Predictions of a model fitted to DFT (not calculations)

Formula  Symmetry  Theory  Result
RaSc2(SeO3)4  P-1, triclinic  ML-r2SCAN  m_h 4.9 m0
BPH4  Pmmn  ML-r2SCAN+rVV10  m_h 1.75 m0
Li6Ca3V2O14  I-4, tetragonal  ML-r2SCAN  m_h 9.4 m0
K4MgF6  R-3c, rhombohedral  ML-r2SCAN  m_h 28.6 m0
CoFe2Te3  Imm2, orthorhombic  ML-HSE06 with spin-orbit coupling where it matters, averaged at 300 K, over all directions  average effective mass of holes with the HSE06 hybrid functional 1.04 m0
KHC2Te2  P-1, triclinic  ML-r2SCAN  m_h 0.74 m0
Ca2Mg4Hg3Se9  R3c, rhombohedral  an ML model of a calculation of effective masses (r2SCAN on HSE06's structure, without spin-orbit coupling)  ⟨m_h*⟩ 1.43 m0
CuTaWO6  P-1, triclinic  ML-r2SCAN  m_h 6.3 m0
BaAg4S3  Cmcm, orthorhombic  ML-r2SCAN  m_h 0.57 m0
HgCd4Te5  I-4m2, tetragonal  ML-r2SCAN+rVV10  m_h 0.60 m0
CsSi3P2  C2/m, monoclinic  ML-r2SCAN+rVV10  m_h 0.82 m0
MgSn(PO4)2  I4/mmm, tetragonal  ML-r2SCAN  m_h 2.26 m0
MgZrTa2O8  C2/c  ML-r2SCAN  m_h 3.3 m0
Li4O3  I41/amd, tetragonal  ML-r2SCAN  m_h 2.89 m0
C9H9ClN2O2  P-1, triclinic  ML-r2SCAN+rVV10  m_h 7.7 m0
BiSb3O6  R-3m, rhombohedral  ML-r2SCAN+rVV10  m_h 2.15 m0